Approximate values from a learned model for possibly hypothetical materials (not first-principles results).

Calculations on tetragonal Na2Al(SH)4Cl (space group No. 129) with ML-DFT-r2SCAN yield a hole mass of 2.82 m_e. With ML-DFT-r2SCAN, we obtain for BiHfTaO6 (space group P-31c) a hole mass of 0.54 m_e. Calculations on Mn3InSbTeO6 (space group Pa-3) with ML-DFT-r2SCAN yield a hole mass of 3.9 m_e. Calculations on monoclinic Cu2(OH)3Br (space group No. 11) with ML-r2SCAN+rVV10 yield a hole mass of 3.24 m_e. With ML-DFT-r2SCAN, we obtain for orthorhombic Ag2PdPtS4 (space group No. 55) a hole mass of 0.91 m_e. Calculations on rhombohedral Na2Ca3Nb2Se9 (space group No. 155) with ML-DFT-r2SCAN yield a hole mass of 1.71 m_e. With ML-r2SCAN+U+rVV10, we obtain for hexagonal FrNiCl3 (space group No. 194) a hole mass of 3.8 m_e. With ML-DFT-r2SCAN, we obtain for cubic Rb6TeSeO8F2 (space group No. 215) a hole mass of 19.7 m_e. Calculations on tetragonal Be2Tb2Cu2Ti2O11 (space group No. 123) with ML-DFT-r2SCAN yield a hole mass of 1.38 m_e. Calculations on CaP2O6N2H6 (space group P-3) with ML-DFT-r2SCAN yield a hole mass of 8.1 m_e. With ML-r2SCAN+rVV10, we obtain for SrCa2MgSn2As4 (space group C2/c) a hole mass of 0.53 m_e. With ML-r2SCAN+rVV10, we obtain for tetragonal AgBS2 (space group No. 122) a hole mass of 0.99 m_e.